Neural-network predictions for known or invented materials.

[ML-r²SCAN+rVV10] NpO2Br (space group Cmcm): hole effective mass = 6 m0
[ML-r2SCAN meta-GGA] K3Er2MnH11 (space group P-3c1): hole effective mass = 17 m0
[ML-r²SCAN+rVV10] P2Te2Se (space group R-3m): hole effective mass = 0.28 m0
[ML-r²SCAN+rVV10] KSrHgBi (space group F-43m): hole effective mass = 0.28 m0
[ML-r²SCAN+rVV10] C6H16N6O6 (space group P21/c): hole effective mass = 10 m0
[ML-r²SCAN+U] Ba3Mn2O6 (space group R-3c): hole effective mass = 6 m0
[ML-r2SCAN meta-GGA] AuFeSeO6 (space group C2): hole effective mass = 3 m0
[ML-r2SCAN meta-GGA] CaTi2F10 (space group C2): hole effective mass = 20 m0
[ML-r²SCAN+U] CaCu4B2O9 (space group C2/m): hole effective mass = 4 m0
[ML-r2SCAN meta-GGA] K3Zr12In2N19 (space group P-4): hole effective mass = 1.5 m0
[ML-r²SCAN+rVV10] BaZn4BiPSe8 (space group P21/c): hole effective mass = 1.5 m0
[ML-r²SCAN+U] MnMoO4 (space group C2/c): hole effective mass = 3 m0
[ML-r²SCAN+U] NiP3O8 (space group C2): hole effective mass = 10 m0
[ML-r2SCAN meta-GGA] NbBr2Cl2 (space group Immm): hole effective mass = 12 m0
[ML-r²SCAN+rVV10] C28H46Ru (space group P-1): hole effective mass = 27 m0
[ML-r²SCAN+U] InV2O6 (space group C2): hole effective mass = 7 m0
[ML-r2SCAN meta-GGA] Ba3BRhO6 (space group I212121): hole effective mass = 7 m0
[ML-r2SCAN meta-GGA] CoSnTe (space group P21/c): hole effective mass = 0.4 m0
[ML-r2SCAN meta-GGA] Ni2PtO4 (space group Imma): hole effective mass = 2.0 m0
[ML-r²SCAN, averaged at 300 K, over all directions] CaSeO3 (space group P21/m): average hole effective mass = 2.0 m0
[ML-r²SCAN+U+rVV10] FrCs2Mo9I9F12 (space group R-3m): hole effective mass = 5 m0
[ML-r²SCAN+rVV10] AsOCl (space group P3): hole effective mass = 2.1 m0
[ML-r²SCAN+rVV10] K12Sc3At3S5O4 (space group P4/nmm): hole effective mass = 2.6 m0
[ML-r²SCAN+rVV10] Cu2MnHfS4 (space group P21/m): hole effective mass = 1.2 m0